Machine-learning estimates, not calculations

Calculations on cubic SrTl(110) deposited on cubic SrF2(111) with estimated r2SCAN+rVV10 (remark: this method failed a lab check: work of separation) yield a work of separation of 0.51 J/m².
Calculations on tetragonal HfO2(101) deposited on orthorhombic Cu3AsS4(010) with estimated r2SCAN+rVV10 yield a work of separation of 0.75 J/m².
Calculations on orthorhombic TaB(001) deposited on rhombohedral KLaS2(10-14) with estimated r2SCAN+rVV10 (remark: this method failed a lab check: work of separation) yield a work of separation of 1.79 J/m².
With estimated r2SCAN+rVV10, we obtain for tetragonal RuO2(101) deposited on tetragonal PdHg(110) a work of separation of 1.21 J/m².
Calculations on orthorhombic ZrPtGe(001) deposited on orthorhombic BaCu2S2(101) with estimated r2SCAN+rVV10 (remark: this method failed a lab check: work of separation) yield a work of separation of 2.07 J/m².
Calculations on Fm-3m Cu(100) on P21/m Nb2Se3(10-1) with estimated r2SCAN+rVV10 yield a work of separation of 1.4 J/m².
Calculations on cubic NbC(100) deposited on cubic Co2FeAl(100) with estimated r2SCAN+rVV10 yield a work of separation of 3.22 J/m².
With estimated r2SCAN+rVV10, we obtain for an Ir(111) coating on TiAl-ended Ti3AlC(111) (antiperovskite structure) (remark: this method has passed no lab check, and failed one on pairs that react) a work of separation of 5.86 J/m².
With estimated r2SCAN+rVV10, we obtain for a Hf(0001) coating on Al2O3(100) (β-gallia structure) (remark: this method failed a lab check: a work of adhesion's change between two substrates) a work of separation of 1.31 J/m².
With estimated r2SCAN+rVV10, we obtain for rhombohedral PtCoO2(0001) deposited on orthorhombic PtSi(100) a work of separation of 5 J/m².
Calculations on cubic NdCd(110) deposited on tetragonal Si3Ge(112) [diamond structure (110)] with estimated r2SCAN+rVV10 (remark: this method failed a lab check: work of separation) yield a work of separation of 2.48 J/m².
Calculations on hexagonal Co(10-10) deposited on rhombohedral CaPtF6(01-12) with estimated r2SCAN+rVV10 (remark: this method failed a lab check: work of separation) yield a work of separation of 1.09 J/m².
Calculations on F-43m AlSb(110) on R-3m RbYS2(10-14) with estimated r2SCAN+rVV10 yield a work of separation of 0.49 J/m².
Calculations on cubic Co2FeAl(110) deposited on hexagonal Hf3Al3C5(0001) with estimated r2SCAN+rVV10 yield a work of separation of 3.52 J/m².
Calculations on orthorhombic ZrGe(110) deposited on hexagonal PtSn(10-10) with estimated r2SCAN+rVV10 yield a work of separation of 2.08 J/m².
Calculations on Pmmn RuB2(001) on P3121 BeF2(10-11) with estimated r2SCAN+rVV10 (remark: this method failed a lab check: work of separation) yield a work of separation of 0.94 J/m².